Approximate values: calculated results with some random noise added.

With approximate DFT-r2SCAN, the energy on the As site in the first atomic layer of Al0.25Ga0.75As relative to the main interface site for Se in place of As at the interface of Al0.25Ga0.75As on GaAs(001) (1.56×10¹⁴ per cm²) is 0.00 eV.
In approximate DFT-r2SCAN, the energy difference ΔE for Ge-site substitution in bulk-like Ge, measured from the main interface site associated with Al incorporated on Ge or Si sites at the boundary between the Ge layer and the underlying Si(111) (incorporated dose: 1.95x10^14 at/cm2) is about -0.07 eV.
Within approximate DFT-r2SCAN, the E_rel (As site, GaAs interior, main interface site = 0) for S replacing As at the interface between In0.25Ga0.75As and the GaAs(001) substrate (incorporated dose: 1.56x10^14 at/cm2) comes to 0.2 eV.
According to approximate DFT-r2SCAN, the E(Ga site, 2nd In0.5Ga0.5As atomic layer) − E(main interface site) for B in place of Al, Ga or In at the interface of In0.5Al0.5As on In0.5Ga0.5As(001) (1.44×10¹⁴ per cm²) equals about 0.02 eV.
The energy on the Ga site in the first atomic layer of GaN relative to the main interface site that approximate DFT-HSE06 assigns to Be substituting for Al or Ga at the AlN/GaN(0001) interface (incorporated dose: 2.85x10^14 at/cm2) is 0.04 eV.
At the approximate DFT-HSE06 level, the relative energy of an interstitial in bulk silicon (main interface site as zero) for the F interstitial at the interface between Ge and the Si(111) substrate (incorporated dose: 1.95x10^14 at/cm2) (remark: another sort of site lies lower) is -0.2 eV.
Question: For Se in place of Ge or Si at the interface of Si0.5Ge0.5 on Ge(001) (1.55×10¹⁴ per cm²) (remark: the alloy is an ordered stand-in), what is the energy difference ΔE for Ge-site substitution in bulk-like Ge, measured from the main interface site in approximate DFT-HSE06? Answer: about 0.2 eV.
For reference, the approximate DFT-r2SCAN E_rel (Ga site, GaN interior, main interface site = 0) for B substituting for Ga or In at the In0.25Ga0.75N/GaN(0001) interface (incorporated dose: 2.85x10^14 at/cm2) is 0.68 eV.
[approximate DFT-r2SCAN] The energy with respect to the principal interfacial site when replacing Ga in the eighth atomic plane of In0.5Ga0.5P for Be in place of Al, Ga or In at the interface of In0.5Al0.5P on In0.5Ga0.5P(001) (1.55×10¹⁴ per cm²) is -0.01 eV.
For the energy difference ΔE for Ge-site substitution in bulk-like Ge, measured from the main interface site for GaAs on Ge(001) with Bi incorporated on Ge sites at the interface (incorporated dose: 1.55x10^14 at/cm2), the approximate DFT-HSE06 value is about 0.1 eV.
For Mg in place of Ge or Si at the interface of Si on Si0.75Ge0.25(001) (1.66×10¹⁴ per cm²) (remark: the alloy is an ordered stand-in), approximate DFT-r2SCAN gives the energy of the impurity replacing Si in the third atomic layer of Si0.75Ge0.25 with respect to the main interface site as about 0.0 eV.
Using approximate DFT-r2SCAN, we find that the energy difference ΔE for Si-site substitution in bulk-like Si, measured from the main interface site for an interfacial As_Ge or As_Si defect in the Si0.5Ge0.5/Si(110) heterostructure (incorporated dose: 1.19x10^14 at/cm2) (remark: the alloy is an ordered stand-in) is 0.00 eV.
As for Fe substituting for Al or Ga at the Al0.25Ga0.75As/GaAs(001) interface (incorporated dose: 1.56x10^14 at/cm2), the energy for Ga-site substitution in the seventh GaAs atomic plane with respect to the main interfacial site with approximate DFT-r2SCAN comes out at about -0.02 eV.
If you need the E_rel (P site, In0.5Al0.5P interior, main interface site = 0) for Sb replacing P at the interface between In0.5Al0.5P and the In0.5Ga0.5P(001) substrate (incorporated dose: 1.55x10^14 at/cm2), approximate DFT-HSE06 gives about 0.2 eV.
The short answer is that the approximate DFT-HSE06 E_rel (Ge site, Si0.75Ge0.25 interior, main interface site = 0) for the Si-on-Si0.75Ge0.25(001) heterojunction with As incorporated on an interfacial Ge or Si lattice site (incorporated dose: 1.66x10^14 at/cm2) (remark: the alloy is an ordered stand-in) is 0.00 eV.
At the approximate DFT-HSE06 level, the E_rel (As site, GaAs interior, main interface site = 0) for Te replacing As at the interface between AlAs and the GaAs(001) substrate (incorporated dose: 1.56x10^14 at/cm2) is -0.05 eV.
